Estimates, from a fitted model

For each compound: ML-estimated elastic constant C44 [GPa]; ML-estimated melting point [K]; ML-estimated Young's modulus [GPa]; ML-estimated thermal conductivity [W/m·K]; ML-estimated Debye temperature [kelvin]
Cu3.92Ni0.08O3, 16 1331 63 3.32 280
Pd0.99Te0.279S0.031Bi0.7, 24 988 63 11.9 160
Mo3Ga7, 80 1437 210 4.36 400
CsBaSe3O3F9, 10 606 24 0.67 180
Cd0.09Pb0.91I2, 7.8 658 19 0.424 100
rhombohedral LaMgInO4 [#166], 69 2090 170 3.52 450
Sr5Al3, 17 990 32 1.11 210
cupric iodide, 9 649 23 1.48 130